Estimates for ideal, clean interfaces

ML-r2SCAN+rVV10 predicts that Fm-3m SrSe(100) on P63mc GaN(10-10) has a work of separation of 0.75 J/m^2.